Surrogate-model predictions

- baddeleyite (ZrO2), In_Zr-Sr_Zr complex: ML-predicted HSE06 binding energy (positive if they attract) (In_Zr(-1) + Sr_Zr(-2) → In_Zr–Sr_Zr(-3)) -0.23 eV
- quartz-type GeO2, I_O substitutional defect next to Mn on the Ge sublattice: surrogate HSE06 (remark: shallow levels aren't counted) ε(+3/+2) above the valence band maximum 0.27 eV
- 4H-SiC, P on the C sublattice adjacent to an extra Cl atom between lattice sites: ML-estimated HSE06 pair binding energy for a Fermi level at the conduction band's bottom 0.56 eV
- h-BN (P63/mmc), Be on the B sublattice directly beside one Ta atom in place of a host B atom: surrogate HSE06 neutral binding energy 3.85 eV
- α-quartz SiO2, Cd_Si substitutional defect and Hf substituting for Si on neighbouring sites: surrogate HSE06 (remark: shallow levels aren't counted) transition level above valence band (-1/-2) 3.25 eV
- wurtzite AlN (P63mc), Sr substituting for Al immediately neighbouring the Mn-on-Al substitution: ML-HSE06 association energy for Mn_Al(-1) + Sr_Al(-1) → Mn_Al–Sr_Al(-2) -0.45 eV
- tetragonal SrTiO3 (I4/mcm), 1NN complex of P at a site normally held by O with an empty Sr lattice site: surrogate HSE06 fixed-charge binding energy (q = +3) 1.9 eV
- zinc-blende InP, B_In-Ti_In complex: surrogate HSE06 (remark: shallow levels aren't counted) transition level for +1/0 relative to the VBM 1.01 eV
- bixbyite In2O3, Zn occupying one In site with the S_O substitutional defect as its nearest neighbour: estimated HSE06 binding energy associated with S_O(+4) + Zn_In(+1) → S_O–Zn_In(+5) 3.9 eV
- 2H-WSe2, Mo on W's site next to Si on W's site: ML-predicted HSE06 (remark: shallow levels aren't counted) 0/-1 charge-state transition energy above the VBM 0.42 eV
- rutile SnO2 (P42/mnm), single Cu interstitial with a single F atom replacing O as its nearest neighbour: estimated HSE06 binding energy with pair and constituents neutral -0.11 eV
- silicon, extra Mn atom between lattice sites as a nearest neighbour of the Bi_Si substitutional defect: estimated HSE06 equilibrium binding energy at the valence band's top -0.57 eV
- monoclinic HfO2, Re on the Hf site paired with substitutional Ti on the Hf sublattice: ML-estimated HSE06 pair binding energy for a Fermi level at the conduction band's bottom -0.71 eV
- hexagonal La2O3, Ca_La substitution next to substitutional Sb on the La sublattice: estimated HSE06 pair binding energy for a Fermi level at the conduction band's bottom -0.05 eV
- Ge, +1 state of Hf interstitial, diamond-cubic: ML-estimated HSE06 energy barrier for diffusion (excluding formation) 1.91 eV
- diamond, interstitial Li next to interstitial Mn: ML-predicted HSE06 (remark: shallow levels aren't counted) thermodynamic +2/+1 level above the valence band 2.31 eV
- anatase TiO2, F_O bound to a nearest-neighbour O vacancy [+1]: ML-r2SCAN migration barrier 2.29 eV
- wurtzite GaN, nearest-neighbour configuration of one K atom in an interstitial position and P substituting for Ga: estimated HSE06 energy released by the reaction P_Ga(0) + K_i(+1) → P_Ga–K_i(+1) 0.57 eV
- rock-salt MgO, Sc on Mg's site next to interstitial Ni: ML-estimated HSE06 (remark: shallow levels aren't counted) position of the +1/0 level above the VBM 6.02 eV
- beta-Si3N4 (P63/m), first-neighbour pair formed by substitutional Al on the Si site and the Sn_Si substitutional defect: estimated HSE06 charge-conserving binding energy for Al_Si(-1) + Sn_Si(-2) → Al_Si–Sn_Si(-3) -0.82 eV
- zinc-blende ZnS, nearest-neighbor pair of a hydrogen atom at an interstitial site and magnesium in place of one zinc atom: surrogate HSE06 charge-neutral pair binding energy 0.08 eV
- GaP (F-43m), interstitial antimony diffusion, zinc-blende, charge +1: ML-predicted r2SCAN hopping barrier for long-range diffusion 0.92 eV
- InGaZnO4 (P2/m), Re at a Ga site next to Y on the In site, an ordered alloy: ML-predicted HSE06 charge-conserving binding energy for Re_Ga(+1) + Y_In(0) → Re_Ga–Y_In(+1) 0.12 eV
- SiGe, ordered as zinc blende (the real alloy is random), nearest-neighbour configuration of P on the Ge sublattice and the Bi-on-Ge substitution: ML-predicted HSE06 (remark: shallow levels aren't counted) position of the +2/+1 level above the VBM 0.86 eV